Approximate values from a learned model for materials that may not exist (not first-principles results)

Q: What does ML-r2SCAN+U+rVV10 shifted to the HSE06 gap give for NaCaUCu2Cl10 (Pmm2)?
A: The direct-transition absorption onset at α = 1 × 10⁴ cm⁻¹ is 1.51 eV.

Task: estimate the ML-r2SCAN+rVV10 shifted to the HSE06 gap result for CsNpCl6 (R-3).
Answer: direct-transition absorption onset at α = 1 × 10⁴ cm⁻¹ 2.77 eV

Q: What does ML-r2SCAN+U shifted to the HSE06 gap give for Mn12Mo4Os2O27 (P1)?
A: The direct-transition absorption onset at α = 1 × 10⁴ cm⁻¹ is 1.53 eV.

Task: estimate the ML-r2SCAN+rVV10 shifted to the HSE06 gap result for C10H15P5Cu2FeBr2 (P-1).
Answer: direct-transition absorption onset at α = 1 × 10⁴ cm⁻¹ 3.55 eV

Q: What does ML-r2SCAN+rVV10 shifted to the HSE06 gap give for Li4TlBr5 (P3m1)?
A: The direct-transition absorption onset at α = 1 × 10⁴ cm⁻¹ is 4.22 eV.

Q: What does ML-r2SCAN shifted to the HSE06 gap give for Na2OsCdH6 (P-3m1)?
A: The direct-transition absorption onset at α = 1 × 10⁴ cm⁻¹ is 3.74 eV.

Q: What does ML-r2SCAN shifted to the HSE06 gap give for NaCu2AcCl8 (I422)?
A: The direct-transition absorption onset at α = 1 × 10⁴ cm⁻¹ is 2.89 eV.

Task: estimate the ML-r2SCAN+rVV10 shifted to the HSE06 gap result for C7H7ClMnNO (P21/c).
Answer: direct-transition absorption onset at α = 1 × 10⁴ cm⁻¹ 4.22 eV

Q: What does ML-r2SCAN+rVV10 shifted to the HSE06 gap give for Zr2MoO7 (P-1)?
A: The direct-transition absorption onset at α = 1 × 10⁴ cm⁻¹ is 3.90 eV.

Q: What does ML-r2SCAN shifted to the HSE06 gap give for Tm2Ga4Te6S3 (P2/m)?
A: The direct-transition absorption onset at α = 1 × 10⁴ cm⁻¹ is 2.06 eV.

Q: What does ML-r2SCAN+rVV10 shifted to the HSE06 gap give for C11H14IN3O (P21)?
A: The direct-transition absorption onset at α = 1 × 10⁴ cm⁻¹ is 3.97 eV.

Task: estimate the ML-r2SCAN shifted to the HSE06 gap result for Zn3CoB6PO12 (R3m).
Answer: direct-transition absorption onset at α = 1 × 10⁴ cm⁻¹ 4.52 eV

Task: estimate the ML-r2SCAN shifted to the HSE06 gap result for MgBe7O8 (P3m1).
Answer: direct-transition absorption onset at α = 1 × 10⁴ cm⁻¹ 8.19 eV

Task: estimate the ML-r2SCAN shifted to the HSE06 gap result for RbAuF4 (rubidium tetrafluoroaurate) (I4/mcm).
Answer: direct-transition absorption onset at α = 1 × 10⁴ cm⁻¹ 5.30 eV

Task: estimate the ML-r2SCAN shifted to the HSE06 gap result for LuBi8In7O24 (P1).
Answer: direct-transition absorption onset at α = 1 × 10⁴ cm⁻¹ 4.24 eV

Task: estimate the ML-r2SCAN+U shifted to the HSE06 gap result for LTO Nd2NiO4.
Answer: direct-transition absorption onset at α = 1 × 10⁴ cm⁻¹ 4.40 eV

Q: What does ML-r2SCAN+U shifted to the HSE06 gap give for MgCoGe3O8 (C2/m)?
A: The direct-transition absorption onset at α = 1 × 10⁴ cm⁻¹ is 4.42 eV.

Task: estimate the ML-r2SCAN+rVV10 shifted to the HSE06 gap result for Hf5H5N9 (P-1).
Answer: direct-transition absorption onset at α = 1 × 10⁴ cm⁻¹ 3.18 eV

Task: estimate the ML-r2SCAN+rVV10 shifted to the HSE06 gap result for CsK5Mg6F18 (C2/m).
Answer: direct-transition absorption onset at α = 1 × 10⁴ cm⁻¹ 9.35 eV

Q: What does ML-r2SCAN+U shifted to the HSE06 gap give for Tl2MnIn2O6 (C2/m)?
A: The direct-transition absorption onset at α = 1 × 10⁴ cm⁻¹ is 2.31 eV.

Q: What does ML-r2SCAN+rVV10 shifted to the HSE06 gap give for C18H12NiN2S2 (P21/c)?
A: The direct-transition absorption onset at α = 1 × 10⁴ cm⁻¹ is 2.42 eV.

Task: estimate the ML-r2SCAN shifted to the HSE06 gap+SOC result for K3Na3PbCl8 (R-3m).
Answer: direct-transition absorption onset at α = 1 × 10⁴ cm⁻¹ 4.65 eV

Task: estimate the ML-r2SCAN+U shifted to the HSE06 gap result for LiMnF5 (Pmmn).
Answer: direct-transition absorption onset at α = 1 × 10⁴ cm⁻¹ 4.37 eV

Task: estimate the ML-r2SCAN+U shifted to the HSE06 gap result for K4U3Ge4O17 (C2/m).
Answer: direct-transition absorption onset at α = 1 × 10⁴ cm⁻¹ 3.28 eV